Estimated by a model fitted to DFT

MgCu2(110) [Fd-3m]/LiBr(100) [Fm-3m] / ML-r2SCAN+rVV10 (remark: this method failed a lab check: work of separation) / interface separation energy: 0.53 J/m^2
Tl2PtCl6(110) [Fm-3m]/Bi2S3(100) [Pnma] / ML-r2SCAN+rVV10 / interface separation energy: 0.21 J/m^2
Ba(110) deposited on scheelite-structured SrMoO4(112) / ML-r2SCAN+rVV10 (remark: this method failed a lab check: a work of adhesion's change between two substrates) / work of interfacial separation per unit area: 0.98 J/m^2
P63/mmc Mg(0001) on Fm-3m Cs2SnCl6(111) / ML-r2SCAN+rVV10 (remark: this method failed a lab check: work of separation) / interface separation energy: 0.99 J/m^2
CoGa(110) [Pm-3m]/TaAs2(10-1) [C2/m] / ML-r2SCAN+rVV10 / interface separation energy: 1.63 J/m^2
RbCl(100) [Fm-3m]/AgInTe2(001) [I-42d] / ML-r2SCAN+rVV10 / interface separation energy: 0.21 J/m^2
Fm-3m K2PtCl6(100) on P42/ncm AuBr(001) / ML-r2SCAN+rVV10 / interface separation energy: 0.14 J/m^2
TaP(101) [I41md]/Hf3AlN(001) [Cmcm] / ML-r2SCAN+rVV10 / interface separation energy: 4.76 J/m^2
BaMoO3(111) [Pm-3m]/NaBiO3(0001) [R-3] / ML-r2SCAN+rVV10 (remark: this method failed a lab check: work of separation) / interface separation energy: 6.33 J/m^2
LiPd(0001) [P-6m2]/HfS3(001) [P21/m] / ML-r2SCAN+rVV10 (remark: this method failed a lab check: work of separation) / interface separation energy: 2.06 J/m^2
NbAs2(001) [C2/m]/ZrN(100) [Fm-3m] / ML-r2SCAN+rVV10 / interface separation energy: 2.35 J/m^2
Ir(100) [Fm-3m]/VH2(110) [Fm-3m] / ML-r2SCAN+rVV10 / interface separation energy: 4.24 J/m^2
LaCuO3(11-20) [R-3c]/ThN(100) [Fm-3m] / ML-r2SCAN+rVV10 / interface separation energy: 5.16 J/m^2
YSi(111) [Cmcm]/NbAs(101) [I41md] / ML-r2SCAN+rVV10 / interface separation energy: 2.1 J/m^2
TiRu(100) [Pm-3m]/SnS2(0001) [P-3m1] / ML-r2SCAN+rVV10 (remark: this method failed a lab check: work of separation) / interface separation energy: 4.05 J/m^2
P21/c MoO2(010) on Pm-3m VTc(111) / ML-r2SCAN+rVV10 / interface separation energy: 3.13 J/m^2